Estimated by a model fitted to DFT

## film of cubic ScAs(100) on cubic AlP(100)
ML-estimated r2SCAN+rVV10 results
remark: this method failed a lab check: work of separation
interfacial work of separation: 1.52 J/m2

## film of cubic Al(111) on orthorhombic SrTa2O6(101)
ML-estimated r2SCAN+rVV10 results
remark: this method failed a lab check: work of separation
interfacial work of separation: 0.82 J/m2